Predictions of a model fitted to DFT for known or invented materials

## Fm-3m Pt(111) on R-3m RbNdSe2(0001)
ML-r2SCAN+rVV10 with HSE06 band edges results
remark: this method failed a lab check; 4f levels left out
hole barrier: 0.09 eV

## NiPdCuAu in I4̄m2, No. 119
ML-r²SCAN results
reflectance (550 nm): 61.6 %